A fitted model's guesses for possibly hypothetical materials (not first-principles results):

Calculations on C10H11Cl2BiO2 in Pc with ML-r2SCAN+rVV10 yield a predicted gap slope with log volume of 1.36 eV. Calculations on LaAg3P2S8 in C2/c with ML-r²SCAN yield a predicted gap slope with log volume of 0.69 eV. Calculations on Li3LaN2 in Ibam with ML-r²SCAN yield a predicted gap slope with log volume of 1.66 eV. Calculations on NaBr·2H2O in P21/c with ML-r2SCAN+rVV10 yield a predicted gap slope with log volume of -2.33 eV. Calculations on Na3TaNb2Ag6O12 in P-1 with ML-r²SCAN yield a predicted gap slope with log volume of -0.56 eV. Calculations on SrAg2TiF8 in P2/m with ML-r²SCAN yield a predicted gap slope with log volume of 1.88 eV. With ML-r²SCAN, we obtain for BaLa2O4 in C2/c a predicted gap slope with log volume of 0.67 eV. With ML-r2SCAN+rVV10, we obtain for Tl2SnCl6 in Fm-3m a predicted gap slope with log volume of 2.79 eV. Calculations on Mn(HSO4)2 in P21/c with ML-r2SCAN+U yield a predicted gap slope with log volume of 0.94 eV. Calculations on Nd2FeSbO7 in Imma with ML-r2SCAN+U (remark: 4f levels left out) yield a predicted gap slope with log volume of -1.28 eV. Calculations on C21H48N3NaZn in P1 with ML-r2SCAN+rVV10 yield a predicted gap slope with log volume of -2.41 eV. Calculations on C8H12Br2S in C2/c with ML-r2SCAN+rVV10 yield a predicted gap slope with log volume of 0.49 eV. With ML-r2SCAN+U, we obtain for Sr2AlMoO6 in I4/mmm a predicted gap slope with log volume of 1.57 eV. With ML-r2SCAN+U, we obtain for Ni2Fe3Nb(VO4)6 in R3 a predicted gap slope with log volume of -0.17 eV. With ML-r²SCAN, we obtain for Bi2Na2O2TeS in P4mm a predicted gap slope with log volume of -3.47 eV. Calculations on LiHoCdP2 in P2/m with ML-r²SCAN (remark: 4f levels left out) yield a predicted gap slope with log volume of 2.10 eV. With ML-r²SCAN, we obtain for Tl5SbO5 in Cmc21 a predicted gap slope with log volume of 2.26 eV. With ML-r²SCAN, we obtain for Ba5(BO3)3F in P-421m a predicted gap slope with log volume of -4.54 eV. Calculations on Mg2Ni11O13 in P42/ncm with ML-r2SCAN+U yield a predicted gap slope with log volume of -2.02 eV. With ML-r²SCAN, we obtain for La3NS3 in Pnma a predicted gap slope with log volume of 4.04 eV. With ML-r²SCAN, we obtain for Dy2TeO6 in C2/c (remark: 4f levels left out) a predicted gap slope with log volume of -4.63 eV. With ML-r²SCAN, we obtain for Ba2SrB6O12 in R-3c a predicted gap slope with log volume of -4.13 eV. With ML-r2SCAN+U+rVV10, we obtain for Ba2Se7 in P-1 a predicted gap slope with log volume of 1.60 eV. With ML-r2SCAN+U, we obtain for Mn(HPO4)2 in P21/c a predicted gap slope with log volume of -0.67 eV. With ML-r2SCAN+rVV10, we obtain for TlCeS2 in R-3m a predicted gap slope with log volume of 1.74 eV. With ML-r²SCAN, we obtain for PbMn3Sc8S16 in R3m a predicted gap slope with log volume of 2.75 eV. With ML-r2SCAN+rVV10, we obtain for In3AsS6 in C2/c a predicted gap slope with log volume of -1.35 eV. With ML-r2SCAN+U, we obtain for Bi2CdMnO6 in P21 a predicted gap slope with log volume of -1.79 eV. Calculations on Os(BrH3)4(BrO)Cl3 in I4mm with ML-r2SCAN+rVV10 yield a predicted gap slope with log volume of 0.36 eV. With ML-r²SCAN, we obtain for Y2O2Te in I4/mmm a predicted gap slope with log volume of -1.06 eV. Calculations on C14H18N4O4Si2 in P-1 with ML-r2SCAN+rVV10 yield a predicted gap slope with log volume of 0.98 eV. Calculations on Si6H8KN5O2 in R3m with ML-r2SCAN+rVV10 yield a predicted gap slope with log volume of -0.82 eV.